* Sc2RuRh3 in P63/mmc, neutral Ru vacancy, Ru-rich: ML-DFT (r2SCAN) formation enthalpy 1.6 eV
* Ru3Eu4O10 in Cmce, #64, neutral V_Eu, Eu-rich: ML-DFT (r2SCAN) formation enthalpy 5.6 eV
* Bi2Se2O in R-3m, #166, neutral V_O, O-rich: ML-r2SCAN+rVV10 formation enthalpy 3.1 eV
* ordered Si0.5Ge0.5O2 in Cmmm, #65, neutral V_O, O-rich: ML-DFT (r2SCAN) formation enthalpy 5.5 eV
* CuZr3 in Pm-3n, #223, neutral V_Zr, Zr-rich: ML-DFT (r2SCAN) formation enthalpy 2.2 eV
* YPdCuGa2 in I-4m2, neutral Pd vacancy, Pd-rich: ML-DFT (r2SCAN) formation enthalpy 1.8 eV
* ZrSb2 in I4/mcm, #140, neutral V_Sb, Sb-rich: ML-DFT (r2SCAN) formation enthalpy 1.9 eV
* Cs2TeSe2 in R3m, #160, neutral V_Cs, Cs-rich: ML-r2SCAN+rVV10 formation enthalpy 3.5 eV
* Hf4Ca23GeO32 in Cm, #8, neutral V_O, O-rich: ML-DFT (r2SCAN) formation enthalpy 6.3 eV
* Ba2Ge3S3 in R-3, #148, neutral V_Ba, Ba-rich: ML-DFT (r2SCAN) formation enthalpy 5.0 eV
* SnIn2Zn2Al2ZrN8 in P-1, #2, neutral V_N, N-rich: ML-DFT (r2SCAN) formation enthalpy 1.8 eV
* Mn3Sr in R-3m, #166, neutral V_Sr, Sr-rich: ML-DFT (r2SCAN) formation enthalpy 1.7 eV
* Ti2GaLaO7 in P2_1/c, #14, neutral V_O, O-rich: ML-hybrid DFT (HSE06) formation enthalpy 5.0 eV
* Sr3Ba2Ge5Te2S3 in P3m1, #156, neutral V_Sr, Sr-rich: ML-r2SCAN+rVV10 formation enthalpy 4.5 eV
* YNb4Fe3B3Rh12 in Pm, neutral B vacancy, B-rich: ML-DFT (r2SCAN) formation enthalpy 1.5 eV
* LiMgAl4V6O16 in R3m, neutral O vacancy, O-rich: ML-DFT (r2SCAN) formation enthalpy 5.9 eV